Values estimated by a neural network (not simulated directly):

MgZnO$_2$ (P3m1, no. 156), Al$_\text{Zn}$ defect by ML-HSE06 (remark: further charges may be stable) -> donor level (+/0) above E$_v$ 3.49 eV